Estimates for ideal, clean interfaces

According to surrogate r2SCAN+rVV10, trigonal Ge2Sb2Te5(0001) grown on trigonal InSiTe3(0001) has a work of separation of 0.33 J/m².

At the surrogate r2SCAN+rVV10 level, tetragonal Ti3Ge(101) grown on hexagonal V2AlC(0001) shows a work of separation of 4.36 J/m².

According to surrogate r2SCAN+rVV10, C15 LuIr2(110) grown on cubic TaC(100) has a work of separation of 3.34 J/m².

According to surrogate r2SCAN+rVV10, I41/amd NbBO4(100) on P63/mmc LiO(0001) has a work of separation of 1 J/m².